Estimates for ideal, clean interfaces

formula  theory  work of separation [J/m²]
P-6m2 MoC(10-10) on Fm-3m Ni(110)  ML-estimated r2SCAN+rVV10  4.44